Rough figures, taken from calculations and perturbed at random

According to approximate HSE06, a nearest-neighbor pair of a V_Al vacancy and substitutional Mg on the Al sublattice in wurtzite AlN (remark: Mg_Al–v_Al can rearrange into a lower defect) has an energy of the -1/-2 transition below the conduction band bottom of 3.67 eV.

At the approximate HSE06 level, In on the Hf sublattice with the Sn-on-Hf substitution as its nearest neighbour in monoclinic HfO2 shows an energy of the 0/-1 transition below the conduction band bottom of 5.71 eV.

At the approximate HSE06 level, Be on Ga's site next to Ti on Ga's site in β-Ga2O3 (C2/m) shows a 0/-1 transition level relative to the CBM (downward) of 0.88 eV.

At the approximate HSE06 level, a single Zn atom replacing In immediately neighbouring substitutional N on the O site in bixbyite In2O3 (Ia-3) shows a +4/+3 transition level relative to the CBM (downward) of 1.47 eV.